Surrogate-model predictions for materials that may not exist:

At the ML-r2SCAN+rVV10 and r2SCAN level, SrAcCuTe3 (strontium actinium copper telluride) in Cmcm shows a hole Frohlich coupling of 1.48.